{"compound": "TiNiIr2", "space_group": "P4mm", "method": "ML-r2SCAN", "predicted band gap [eV]": 0.00}
{"compound": "C2/m Nb6C5(11-1)/P-3m1 CaMg2N2(0001) Schottky contact", "method": "ML-r2SCAN+rVV10 with HSE06 band edges", "remark": "this method failed a lab check", "electron barrier [eV]": 1.59}
{"compound": "amorphous Sb-Si-S-Ge (27 at.% Si, 15 at.% S and 12 at.% Ge, balance Sb)", "method": "ML-r2SCAN+rVV10", "remark": "a learned potential made the glass", "Young's modulus [GPa]": 42.6}
{"compound": "Y3SbO7", "space_group": "C222_1", "method": "ML-r2SCAN", "mean electron mass [m_e]": 0.67}
{"compound": "LaAgSn2Se4", "space_group": "P2/m", "method": "ML-r2SCAN", "electronic permittivity by r2SCAN": 13.2}
{"compound": "amorphous Y-Al-Hf-O (cation ratio Y:Al:Hf = 53:32:15)", "method": "ML-r2SCAN with HSE06's shift", "remark": "a learned potential made the glass; this method failed a lab check", "predicted Tauc gap [eV]": 5.63}
{"compound": "Ra3CaNb2O9(11-23)", "space_group": "P6_3/m", "system": "from the bulk band edges", "method": "ML-r2SCAN", "ionization energy [eV]": 5.37}
{"compound": "Ga2SSe2(010)", "space_group": "C2/m", "method": "ML-r2SCAN", "surface energy [J/m2]": 0.31}
{"compound": "LaIrCa2", "space_group": "P2_1/m", "method": "ML-r2SCAN", "shear modulus [GPa]": 15.7}
{"compound": "ZnAl3ZrN5", "space_group": "P6_3mc", "method": "ML-r2SCAN", "bulk modulus [GPa]": 201}
{"compound": "CsKVSe2S", "space_group": "C2/m", "method": "ML-HSE06", "predicted band gap [eV]": 2.06}
{"compound": "monolayer ZrS3 on Au(111)", "method": "ML-r2SCAN+rVV10 with HSE06 band edges", "remark": "this method failed a lab check", "electron barrier [eV]": 0.16}